formula  symmetry  theory  carbon adsorption energy calculated with the RPBE functional [eV]
monoclinic intermetallic BaMg3Ag2 (001)  C2/m, no. 12  ML-RPBE  3.29